Co4SiO8 (space group P21212, No. 18)
functional: ML-r2SCAN+U shifted to the HSE06 gap
Abbe number: 12

K3TeF7 (space group Cm, No. 8)
functional: ML-r2SCAN shifted to the HSE06 gap + spin-orbit coupling
Abbe number: 39

Ag2SeBr6 (space group R-3, No. 148)
functional: ML-r2SCAN+rVV10 shifted to the HSE06 gap
Abbe number: 5.2

CsRbAl2H8 (space group R-3)
functional: ML-r2SCAN shifted to the HSE06 gap
Abbe number: 35